Machine-learning estimates for materials that may not exist:

ML-HSE06+SOC run on InAs–In0.5Al0.4375Ga0.0625As heterointerface on InAs(001) (remark: this method failed a lab check) finished: valence band discontinuity ΔE_v (positive if higher in InAs) = 0.07 eV
ML-r2SCAN+rVV10 run on a-Al0.57La0.43O0.8N0.47 (remark: a learned potential made the glass) finished: elastic modulus (E) = 108 GPa
ML-r2SCAN run on Sm2PdGe (#98), (211)-oriented surface finished: work function Φ = 3.25 eV
ML-r2SCAN run on Mg3Sc2Rh4F24 (#9) finished: valence-band hole effective mass = 28.2 m_e
an ML model of a dielectric-dependent hybrid+SOC run on LaGaO3/YLuO3 on KTaO3(001) (remark: this method failed a lab check) finished: valence band discontinuity ΔE_v (positive if higher in LaGaO3) = -0.38 eV
ML-r2SCAN with HSE06's shift run on a-Si0.65B0.25Sr0.1O0.85N0.62 (remark: a learned potential made the glass; this method failed a lab check) finished: predicted optical band gap E_g from the Tauc plot = 5.18 eV
ML-r2SCAN+rVV10 run on calcium hydride iodide (#129), at T = 300 K finished: lattice thermal conductivity κ_pure of isotopically pure material = 3.4 W/(m K)
ML-r2SCAN+rVV10 run on PbCd3Cl8 (#166) finished: E_f = -1.40 eV atom⁻¹
ML-r2SCAN run on a-SiO2/a-HfO2 heterostructure with a ternary oxide interlayer of 75 cation% Yb and 25 cation% Ge (remark: a learned potential made the glass; this method failed a lab check; the HfO2 is largely crystalline) finished: shift in threshold voltage = -0.212 V
ML-r2SCAN and r2SCAN+rVV10 run on LiCd2GaS4 (#31) finished: electronic contribution to the dielectric constant = 4.90
ML-r2SCAN run on GaSbS4 (C2/m), (001) surface, from the bulk band edges finished: ionization potential = 6.48 eV
ML-r2SCAN run on Y6SbAs2P3 (#12) finished: E_f = -1.76 eV atom⁻¹